Cd$_2$HgS$_4$Zn (I-42m, #121), substitutional lithium impurity at the zinc site, under the most favorable growth conditions for the defect
functional: ML-r²SCAN+rVV10 with HSE06 band edges
remark: further charges may be stable
formation energy with Fermi level in mid gap: 0.30 eV

BiGaO3 (Amm2)
functional: ML-r2SCAN
hole mass: 1.25 m_e

RhIn on top of ZnO(0001)
functional: ML-r2SCAN
interface energy: 1.28 J/m²

Br$_{22}$Rb$_3$TeTl$_{17}$ (P2$_1$/c, #14)
functional: ML-r2SCAN
shear modulus: 5.7 GPa

AgO$_3$Ru (R-3c, #167)
functional: ML-r2SCAN
electronic permittivity: 18.4

GeO$_6$Si$_2$ (C2, #5), neutral vacancy on the oxygen sublattice, in the oxygen-rich limit
functional: ML-r2SCAN
defect formation energy: 3.74 eV

single-layer GeS/NiSi$_2$(111) interface
functional: ML-r²SCAN+rVV10 with HSE06 band edges
remark: this method failed a lab check
electron barrier: 1.12 eV

single-layer SnSe/Pt(100) interface
functional: ML-r²SCAN+rVV10 with HSE06 band edges
remark: this method failed a lab check
electron barrier: 0.67 eV

CuNiO$_4$V (111) surface (Cmcm, #63), from the bulk band edges
functional: ML-r2SCAN
ionization energy: 5.63 eV

face-centered cubic Pt, Ir as a dilute alloying solute
functional: ML-r2SCAN
heat of solution from its element: 0.07 eV

single-layer WSSe (S side down)/Tl(0001) interface
functional: ML-r²SCAN+rVV10 with HSE06 band edges
remark: this method failed a lab check
electron barrier: 0.21 eV

In0.6875Ga0.3125As0.8125P0.1875/In0.3125Al0.25Ga0.4375P on GaAs(001)
functional: ML-HSE06 + SOC
remark: this method failed a lab check
hole barrier from the first layer into the second: 0.69 eV

B$_4$FrH$_{16}$Y (I4$_1$/a, #88)
functional: ML-HSE06
predicted band gap: 7.46 eV

I$_3$K$_2$O$_3$Re (Pnma, #62)
functional: ML-r²SCAN+rVV10
mean electron mass: 4.4 m_e

GePd$_5$Ti (111) surface (P4/mmm, #123)
functional: ML-r2SCAN
work function: 4.76 eV

YZn3As3 (P63/mmc)
functional: ML-r²SCAN+rVV10
mean lattice thermal conductivity with one isotope of each element at 300 K by the Boltzmann equation in r2SCAN: 3.00 W/(m K)